crystal	space group	case	theory	remark	IP [eV]
PbTi2O6	C2/c	(001) slab	ML-r2SCAN	-	7.37
LiNH2SO3	Pca21	(111) surface	ML-r2SCAN+rVV10	-	6.68
NdGaSe2	P21/m	(011) surface	ML-r2SCAN+rVV10	4f levels left out	4.84
Mg2Sn3O8	P6_3mc	(10-10) slab	ML-r2SCAN	-	6.87
Cd2GeS4	Pnma	(010) slab	ML-r2SCAN	-	6.32
Bi3InSn2S8	C2/m	(20-1) slab	ML-r2SCAN+rVV10	-	4.92
C8H4O6U	C2/c	(11-1) surface	ML-r2SCAN+rVV10	-	7.09
Lu6Y4Te15	C2/m	(001) slab	ML-r2SCAN	-	5.55
Ba2Mo3O8	R-3m	(10-14) surface	ML-r2SCAN	-	3.74
Li2ZrSe2S	Immm	(110) slab	ML-r2SCAN	-	5.61
RhSbS4	P2/m	(001) surface	ML-r2SCAN+rVV10	-	6.32
ordered Si0.75Ge0.25AgF5	P4_2/mcm	(211) slab	ML-r2SCAN	-	7.41
MoN2H2	P6_3/mmc	(10-12) slab	ML-r2SCAN+rVV10	-	4.04
CaLaCuTeS2	Cmcm	(110) slab	ML-r2SCAN+rVV10	-	4.87
Ca3Al3SbSi2O14	P-1	(110) slab	ML-r2SCAN	-	6.50
SrGeF6	R-3	(10-11) surface	ML-r2SCAN+rVV10	-	9.34
ordered Si0.5Ge0.5C2S	C2	(210) slab	ML-r2SCAN	-	5.42
ZnF2	Fm-3m	(311) slab	ML-r2SCAN	-	8.68
CsRbCa2Sb2	P4mm	(110) surface	ML-r2SCAN+rVV10	-	3.00
Cu8ScAs7O16	C2/m	(20-1) slab	ML-r2SCAN	-	4.80
AcCuSe2	P2_1/c	(102) slab	ML-r2SCAN	-	4.49
Rb3SbO4	P2/c	(31-1) surface	ML-r2SCAN	-	3.63
KTl2LaS3	P2_1/m	(001) slab	ML-r2SCAN+rVV10	-	4.71
CsLuS2	R-3m	(02-21) surface	ML-r2SCAN	-	4.25
La2ZnHfO6	P2_1/c	(10-2) slab	ML-r2SCAN	-	5.46
NaCdInS3	C222	(001) surface	ML-r2SCAN+rVV10	-	5.06
SrTl2O4	Pbcn	(001) slab	ML-r2SCAN	-	5.82
HfSe4	P-3	(2-1-12) surface	ML-r2SCAN	-	5.41
LaGeO3F	P-62c	(10-10) surface	ML-r2SCAN	-	6.33
Ca3YRhO6	R-3c	(01-15) slab	ML-r2SCAN+rVV10	-	3.68
spinel Li2ZnTi3O8	-	(221) slab	ML-r2SCAN	-	6.63
NaSc2PS2	R-3m	(01-18) surface	ML-r2SCAN+rVV10	-	4.68